Estimates, from a fitted model

For each compound: ML-estimated energy of formation [eV/at.]; ML-estimated thermal conductivity [W/(m K)]
FeWSe4 | -0.41 3.81
Ge4Sc2Te7 (R3m) | -0.61 1.15
Ni2VNdO6 | -2.4 3.30
ZnHClO | -1.4 2.13
K2Eu6As3Au2Cl11 | -2.0 0.71
AgCo2Ge | 0.03 24.5
CaBaGe2O6 | -2.6 2.27
NiH2S2 | -0.33 5.01
LaCo2 | -0.10 11.4
BeTb2O4 | -3.6 3.61
Er2Sb | -1.0 8.0
SbAg | 0.02 21.8
CsBr0.92I0.08 | -2.1 0.75
Be2Ge | -0.09 41.6
Lu2B | -0.39 16.9
MoAg2SnSe4 | -0.35 0.59
YRuI6 | -0.8 0.69
CeGeO4 (cerium(IV) germanate) | -2.8 8.0
PN2 | -0.05 47.0
InClO (Pmmn) | -1.7 6.6
SnNi2Fe (Fm-3m) | -0.19 32.5
Er6MgCrCu6O19 | -2.5 2.60
Yb3I5O12 | -1.7 2.13
YIn2 | -0.56 16.1